Output of a DFT surrogate for possibly hypothetical materials.

| formula | space group | method | r2SCAN-calculated gap including spin-orbit effects [eV] |
|---|---|---|---|
| C24H31KP4O16 | P-1, triclinic | ML-r2SCAN+SOC | 3.85 |
| RbMgSiO4H | P21, monoclinic | ML-r2SCAN+SOC | 4.80 |